## GdSCl in P4/nmm, (111) surface plane, from the bulk band edges
ML-HSE06 results
valence band maximum below the vacuum level: 6.4 eV

## EuPdHg2 in Cmcm, (001) surface plane
ML-r²SCAN+rVV10 results
E_vac − EF: 3.9 eV

## Ti in P6_3/mmc, dilute-limit Ga incorporation
ML-r2SCAN results
enthalpy of solution from the pure element: -1.1 eV

## FrTa3GeH4O11 in P-1
ML-HSE06 results
estimated energy band gap: 4.9 eV

## Zr2BeTl6F16 in R-3m
ML-r²SCAN and HSE06 results
ε_inf: 2.9

## amorphous Al2O3 with a BiTc metal gate
ML-r2SCAN results
remark: a learned potential made the glass
unrelaxed W_sep: 0.1 J/m²

## stannite Ag2ZnSnS4 (001)/tetragonal ZnF2 (100) junction
ML-r²SCAN+rVV10 results
remark: this method failed a lab check
work of interfacial separation: 0.3 J/m²

## KPbB5O9 in P2_1/c
ML-r2SCAN results
hole effective mass: 8 m0

## LaSiO3 in P2_1/c, (011) surface plane
ML-r2SCAN results
E_surf: 0.8 J/m²

## amorphous HfO2 with a crystalline MoAuN2 metal gate
ML-r2SCAN results
remark: a learned potential made the glass; this method failed a lab check
metal gate effective work function: 4.4 eV

## rhombohedral InF3 (01-12)/rhombohedral BaTiO3 (11-20) junction
ML-r²SCAN+rVV10 results
remark: this method failed a lab check
work of interfacial separation: 1.6 J/m²

## PdAl2 in Fm-3m
ML-r2SCAN results
room-temperature resistivity: 6 μΩ-cm

## Ba3Mg7Sn4 in C2/m
ML-r²SCAN+rVV10 results
shear modulus μ: 27 GPa

## CaZr0.5Ge0.5O3/K0.5Na0.5Ta0.25Nb0.75O3 on BaZr0.25Ge0.75O3(001)
an ML model of a dielectric-dependent hybrid + SOC results
remark: this method failed a lab check
band offset CBM(K0.5Na0.5Ta0.25Nb0.75O3) − CBM(CaZr0.5Ge0.5O3): -2.8 eV

## tetragonal BPO4 (100)/cubic BAs (110) stack, coincidence cell 2
ML-r²SCAN+rVV10 with HSE06 band edges results
band offset VBM(BPO4) − VBM(BAs): -6.0 eV

## In0.5Ga0.5As0.9375Sb0.0625–InxGa1−xP (x = 0.75) heterointerface (substrate: InP0.75Sb0.25(001))
ML-HSE06 + SOC results
remark: this method failed a lab check
band offset VBM(In0.5Ga0.5As0.9375Sb0.0625) − VBM(In0.75Ga0.25P): 0.3 eV

## Bi-II, dilute-limit Ta incorporation
ML-r²SCAN+rVV10 results
enthalpy of solution from the pure element: 2.6 eV

## Ba3Cr3O8 in P-3m1, (01-12) surface plane
ML-r2SCAN results
valence band maximum below the vacuum level: 3.1 eV

## Sc7HfAu4Pt4 in P-43m, neutral Pt monovacancy (V_Pt), at the Pt-rich extreme
ML-r2SCAN results
E_f: 2.6 eV

## Sc2AlB6 in Pbam
ML-PBEsol + SOC results
room-temperature resistivity: 15 μΩ-cm

## CaY2NbN6 in P2_1/c
ML-r2SCAN results
plasma energy: 1.8 eV

## a-Ga8Ge40Si5Se47
ML-r²SCAN+D3 results
remark: a learned potential made the glass
ΔE_form: -0.2 eV per atom

## Cs2Li4Mg2Zn3CdF18 in Fm-3m
ML-r2SCAN results
shear modulus μ: 36 GPa

## BaCd2O3 in P-3m1, T/K = 300
ML-r2SCAN results
lattice thermal conductivity without isotope scattering: 2.6 W/m·K

## Pb5Hf5O14 in P1
ML-r²SCAN+U results
effective mass of electrons: 0.6 m0

## Pd(111) on LaPO4(010) (monazite structure)
ML-r²SCAN+rVV10 with HSE06 band edges results
n-type SBH: 4.3 eV

## AlxGa1−xAs (x = 0.4375)–In0.375Al0.625As0.5625P0.4375 heterointerface (substrate: GaAs(001))
ML-HSE06 + SOC results
remark: this method failed a lab check
band offset VBM(Al0.4375Ga0.5625As) − VBM(In0.375Al0.625As0.5625P0.4375): 0.2 eV

## Tb2YTi6Ir3Ru3 in C2
ML-r2SCAN results
K0: 151 GPa

## Y12Al3GaTe16O8 in Cmc21, temperature: 300
ML-r²SCAN+rVV10 results
average lattice thermal conductivity κL at 300 K without isotope scattering (Boltzmann transport equation, r2SCAN): 1.4 W/m·K

## bilayer Ga2Se5
ML-r²SCAN+rVV10 results
remark: this method failed a lab check
interlayer separation energy: 0.28 J/m²

## ScHf4O6 in Cmcm, (001) surface plane
ML-RPBE results
hydrogen adsorption energy calculated with the RPBE functional: -0.9 eV

## KBa8Cu8Se8 in P-1
ML-r²SCAN+rVV10 results
ΔEf: -1.3 eV per atom